## cubic PbTiO3 (100)/hexagonal AlN (10-10) heterointerface
ML-r2SCAN+rVV10 with HSE06 band edges results
valence band lineup (PbTiO3 measured from AlN): -0.3 eV